Estimates for ideal, clean interfaces

Task: estimate the surrogate r²SCAN+rVV10 result for Pnma Co2Si(100) on Pm-3m TbHg(110).
Answer: work of separation W_sep 3.5 J/m2